The following values are all machine-learning estimates of the named functional's results, rather than calculations or measurements. Some random noise has been added.

Within surrogate r2SCAN, the segregation energy (best interface site versus semiconductor bulk, negative values favour pile-up) for the CaSi/Si(110) heterointerface hosting the B_Si substitutional defect (remark: an idealized interface) comes to about -1.0 eV.
With the surrogate HSE06 functional, the defect-pair binding energy for the Si-on-O substitution adjacent to Bi on the O sublattice in Al2O3 (C2/m) (remark: all defects neutral) works out to about 0.8 eV.
Note on Ta2C(01-11) (anti-CdI2 structure) coated with NiAl(110), with Cr impurities at 4.3e14 cm⁻² at the boundary (remark: this method has passed no lab check, and failed one on pairs that react): interfacial work of separation (both surfaces relaxed, impurity retained by the one that binds it more strongly) with surrogate r2SCAN+rVV10 is about 3.2 J/m².
In the case of one Br atom in place of a host Ge atom and an extra N atom between lattice sites on neighbouring sites in Ge, the binding energy (energy released when two neutral defects form a neutral pair) from surrogate HSE06 is 1.90 eV.
Surrogate r2SCAN puts the segregation energy (negative when the best interface site is more stable than a site inside the semiconductor) for the WGe2/Si(110) heterointerface hosting one S atom in an interstitial position (remark: an idealized interface) at -2.0 eV.
For the defect-pair binding energy (all species neutral, positive for attraction) of a pair of adjacent defects in SiGe comprising Zr at an interstitial site and the Fe interstitial, surrogate HSE06 yields 1.5 eV.
Property: relaxed interfacial work of separation; system: the NiAl(110)/N-ended Ta2N(-12-11) (ε-Fe2N structure) interface after the addition of 6.9 atoms of B per square nanometre (remark: not checked against measurements); surrogate r2SCAN value: about 3.1 J/m2.
For a system consisting of the Ga_Si substitutional defect in the interfacial region of Re (hcp)/Si(110) (remark: an idealized interface), the surrogate r2SCAN segregation energy is -1.0 eV.
For the interface between TiN(001) and MnP-type NiGe(210) containing F impurities at 9.0e14 cm⁻² (remark: this method has passed no lab check, and failed one on pairs that react), surrogate r2SCAN+rVV10 gives the impurity-modified work of separation as 0.6 J/m².
Surrogate HSE06 binding energy for substitutional Pd on the Zn site as a nearest neighbour of Cr substituting for Zn in zinc-blende ZnSe (remark: all defects neutral): 1.13 eV.
Entry for an interstitial W atom at the boundary between Ge(001) and a film of Ni2Ga3 (remark: an idealized interface): surrogate r2SCAN segregation energy = about -2.8 eV.
Within surrogate r2SCAN, the relaxed work of separation (impurity left on the energetically preferred surface) for CoSi(110) (FeSi structure) coated with Cu(001), with 9.2 atoms of N per square nanometre at the boundary (remark: not checked against measurements) comes to 1.45 J/m2.
Our surrogate HSE06 estimate of the defect binding energy (pair and separate parts all uncharged, positive means bound) for the Se-on-Si substitution and Fe at a site normally held by Si on neighbouring sites in SiGe, ordered as zinc blende (the real alloy is random) is about 1.9 eV.
In this work, the best-site segregation energy for the Pt_i defect at the plane of contact between Y and Si(110) (remark: an idealized interface) at the surrogate r2SCAN level is about -3.0 eV.
